Machine-learning estimates, not calculations

compound & functional & remark & work of separation [J/m²] \\
\hline
Na(110) in contact with Ta$_2$Si(101) & ML-estimated r²SCAN+rVV10 & this method has passed no lab check, and failed one on pairs that react & 1.21 \\
P63/mmc MnBi(10-10) on Cmcm NbB(111) & ML-estimated r²SCAN+rVV10 & - & 2.18 \\
P6/mmm NbAu2(11-20) on Cmcm Y3Ge4(001) & ML-estimated r²SCAN+rVV10 & - & 2.6 \\
film of MgCu2-type ZrW$_2$(110) on tetragonal TaAs(103) & ML-estimated r²SCAN+rVV10 & - & 3.64 \\
film of hexagonal TaSi$_2$(10$\bar{1}$0) on orthorhombic RbO(011) & ML-estimated r²SCAN+rVV10 & this method failed a lab check: work of separation & 1.4 \\
film of cubic TiRu(110) on full-Heusler Co$_2$MnSn(111) & ML-estimated r²SCAN+rVV10 & - & 4.49 \\
film of orthorhombic perovskite SrNbO$_3$(010) on layered perovskite Ca$_3$Ti$_2$O$_7$(100) & ML-estimated r²SCAN+rVV10 & this method failed a lab check: work of separation & 3.08 \\
film of trigonal TiSe$_2$(0001) on tetragonal PbF$_4$(001) & ML-estimated r²SCAN+rVV10 & this method failed a lab check: work of separation & 0.31 \\
film of orthorhombic Pd$_3$S(111) on CrB-type TaB(111) & ML-estimated r²SCAN+rVV10 & - & 4.01 \\
film of rhombohedral Ca$_2$AsI(10$\bar{1}$4) on NaCl-type NaI(100) & ML-estimated r²SCAN+rVV10 & - & 0.62 \\
film of cubic Li$_2$S(111) on hexagonal MoTe$_2$(0001) & ML-estimated r²SCAN+rVV10 & - & 0.29 \\
Fm-3m Co2MnAl(111) on R-3m KLaTe2(10-14) & ML-estimated r²SCAN+rVV10 & this method failed a lab check: work of separation & 1.39 \\